{"compound": "tetragonal SrTiN2 (001) covered by hexagonal NbN (10-10)", "method": "ML-r2SCAN+rVV10 with HSE06 band edges", "remark": "this method failed a lab check", "electron injection barrier [eV]": 1.7}
{"compound": "orthorhombic PtO2 (100) covered by cubic TiIr3 (100)", "method": "ML-r2SCAN+rVV10 with HSE06 band edges", "remark": "this method failed a lab check", "electron injection barrier [eV]": 1.0}
{"compound": "cubic GaSb (110) covered by cubic Au (100)", "method": "ML-r2SCAN+rVV10 with HSE06 band edges", "remark": "this method failed a lab check", "electron injection barrier [eV]": 0.5}
{"compound": "orthorhombic La2TiO5 (010) covered by hexagonal MoP (0001)", "method": "ML-r2SCAN+rVV10 with HSE06 band edges", "remark": "this method failed a lab check", "electron injection barrier [eV]": 1.2}
{"compound": "cubic Y2Ti2O7 (110) covered by tetragonal TiAl (110)", "method": "ML-r2SCAN+rVV10 with HSE06 band edges", "remark": "this method failed a lab check", "electron injection barrier [eV]": 0.5}
{"compound": "Fd-3m LuRh2(110) on Pa-3 MgSe2(100)", "method": "ML-r2SCAN+rVV10 with HSE06 band edges", "remark": "this method failed a lab check", "electron injection barrier [eV]": 1.4}
{"compound": "cubic Cu3VS4 (110) covered by orthorhombic Cu2SnTe3 (010)", "method": "ML-r2SCAN+rVV10 with HSE06 band edges", "remark": "this method failed a lab check", "electron injection barrier [eV]": 1.2}
{"compound": "orthorhombic Ag2GeS3 (100) covered by cubic PrHg (110)", "method": "ML-r2SCAN+rVV10 with HSE06 band edges", "remark": "this method failed a lab check; 4f levels left out", "electron injection barrier [eV]": 0.2}
{"compound": "orthorhombic BaZnF4 (010) covered by rhombohedral PdCoO2 (01-15)", "method": "ML-r2SCAN+rVV10 with HSE06 band edges", "remark": "this method failed a lab check", "electron injection barrier [eV]": 1.8}
{"compound": "orthorhombic MoO3 (100) covered by cubic YNi2 (110)", "method": "ML-r2SCAN+rVV10 with HSE06 band edges", "remark": "this method failed a lab check", "electron injection barrier [eV]": 0.1}
{"compound": "Pm-3n Mo3Ga(110) on Pnma CaZrO3(100)", "method": "ML-r2SCAN+rVV10 with HSE06 band edges", "remark": "this method failed a lab check", "electron injection barrier [eV]": 1.3}
{"compound": "tetragonal AlInP2 (001) [zincblende (100)] covered by hexagonal ThNi2 (0001)", "method": "ML-r2SCAN+rVV10 with HSE06 band edges", "remark": "this method failed a lab check", "electron injection barrier [eV]": 1.1}
{"compound": "cubic C (100) covered by tetragonal TaRu (110)", "method": "ML-r2SCAN+rVV10 with HSE06 band edges", "remark": "this method failed a lab check", "electron injection barrier [eV]": 4.3}
{"compound": "Pm-3m Pd3Sn(111) on F-43m InSb(110)", "method": "ML-r2SCAN+rVV10 with HSE06 band edges", "remark": "this method failed a lab check", "electron injection barrier [eV]": -0.2}
{"compound": "trigonal Nd2O2S (0001) covered by cubic Rh (100)", "method": "ML-r2SCAN+rVV10 with HSE06 band edges", "remark": "this method failed a lab check; 4f levels left out", "electron injection barrier [eV]": 1.8}
{"compound": "rhombohedral InF3 (0001) covered by hexagonal MgB2 (10-11)", "method": "ML-r2SCAN+rVV10 with HSE06 band edges", "remark": "this method failed a lab check", "electron injection barrier [eV]": 0.1}
{"compound": "rhombohedral NaHF2 (01-12) covered by trigonal ZrTe2 (0001)", "method": "ML-r2SCAN+rVV10 with HSE06 band edges", "remark": "this method failed a lab check", "electron injection barrier [eV]": 4.6}
{"compound": "orthorhombic Bi2S3 (100) covered by orthorhombic Ru2Si (010)", "method": "ML-r2SCAN+rVV10 with HSE06 band edges", "remark": "this method failed a lab check", "electron injection barrier [eV]": 0.0}
{"compound": "cubic MgO (100) covered by tetragonal NbP (001)", "method": "ML-r2SCAN+rVV10 with HSE06 band edges", "remark": "this method failed a lab check", "electron injection barrier [eV]": 2.3}
{"compound": "P63/mmc Ru(10-10) on I41/a BaWO4(112), fit 3", "method": "ML-r2SCAN+rVV10 with HSE06 band edges", "remark": "this method failed a lab check", "electron injection barrier [eV]": 1.9}
{"compound": "rhombohedral Bi2GeTe4 (0001) covered by rhombohedral LiPb (11-20)", "method": "ML-r2SCAN+rVV10 with HSE06 band edges", "remark": "this method failed a lab check", "electron injection barrier [eV]": -0.6}
{"compound": "hexagonal AlN (10-10) covered by cubic LaCd (100)", "method": "ML-r2SCAN+rVV10 with HSE06 band edges", "remark": "this method failed a lab check", "electron injection barrier [eV]": 2.5}
{"compound": "Fm-3m Cu(111) on P21/c As2S3(010)", "method": "ML-r2SCAN+rVV10 with HSE06 band edges", "remark": "this method failed a lab check", "electron injection barrier [eV]": 1.2}
{"compound": "Fm-3m NdSe(100) on Fm-3m Li2Te(110), fit 2", "method": "ML-r2SCAN+rVV10 with HSE06 band edges", "remark": "this method failed a lab check; 4f levels left out", "electron injection barrier [eV]": 0.7}